Neural-network predictions.

When Pd3Al8 (Cmmm) is calculated with ML-r2SCAN meta-GGA, the B0 is 121 GPa.

When the YF3(101)/cubic ZnS(110) interface is calculated with ML-r2SCAN+rVV10 with HSE06 band edges, the valence-band offset (film minus the substrate) is -4.75 eV.

We ran ML-r2SCAN meta-GGA on amorphous Ti–Ta–O (25.8 at.% Ti, 6.5 at.% Ta and 67.7 at.% O) (remark: a learned potential made the glass) and found that its dielectric constant κ (static) is 28.7.

We ran an ML model of a dielectric-dependent hybrid + SOC on a PbZr0.75Ti0.25O3/Ba0.5Sr0.5HfO3 heterostructure on PbZr0.75Ti0.25O3(001) (remark: this method failed a lab check) and found that its conduction-band offset (second layer minus the first layer) is 1.56 eV.

When an AgNbO3/LaAl0.75Sc0.25O3 heterostructure on CaZrO3(001) is calculated with an ML model of a dielectric-dependent hybrid + SOC (remark: this method failed a lab check), the conduction-band offset (second layer minus the first layer) is 2.92 eV.

We ran ML-r2SCAN meta-GGA on amorphous Na–Al–P–O (28 at.% Na, 13 at.% Al, 7.2 at.% P and 51.7 at.% O) (remark: a learned potential made the glass) and found that its dielectric constant κ (static) is 6.98.

We ran ML-HSE06 hybrid DFT on a substitutional nitrogen impurity at the oxygen site in Cd2H2O6S (C2/c, #15) (remark: further charges may be stable) and found that its ε(-/0) − Ev is 2.26 eV.

When amorphous Al–Hf–Mg–O–N (25.5 at.% Al, 13.8 at.% Hf, 3.9 at.% Mg, 30.7 at.% O and 26.1 at.% N) is calculated with ML-r2SCAN with HSE06's shift (remark: a learned potential made the glass; this method failed a lab check), the estimated optical band gap (Tauc) is 3.92 eV.

We ran ML-r2SCAN+U on Mg2NiWO6 (P21/c) (at 300 K) and found that its lattice contribution to thermal conductivity in the isotopically pure limit is 4.6 W/m-K.

We ran ML-r2SCAN+rVV10 on a neutral selenium vacancy in magnesium aluminum selenide (Mg2Al2Se5) (C2, #5) (selenium chemical potential at its upper limit) and found that its formation energy is 3.16 eV.

We ran ML-r2SCAN+rVV10 on NbCoTe2 in bilayer form (remark: this method failed a lab check) and found that its work of separation W_sep is 0.372 J/m2.

We ran ML-r2SCAN+U on strontium copper nickel fluoride (SrCuNiF6) (C2, #5) and found that its hole effective mass mh* is 27.2 m_e.

We ran ML-r2SCAN meta-GGA on francium radium protactinium oxide (FrRa2Pa3O10) (P4/mmm, #123) and found that its hole effective mass mh* is 1.51 m_e.

We ran ML-r2SCAN+rVV10 on Ge2OTe (Pm, #6) (remark: without LO-TO splitting) and found that its highest Γ-point phonon frequency is 518 cm⁻¹.

When Tl2Cd2(SO4)3 (P212121) is calculated with ML-r2SCAN meta-GGA, the ε_inf is 3.06.

When Co2AlSi2(01-11) on a CuAlTe2(001) substrate is calculated with ML-r2SCAN+rVV10 with HSE06 band edges (remark: this method failed a lab check), the Ec − EF at the interface is 1.67 eV.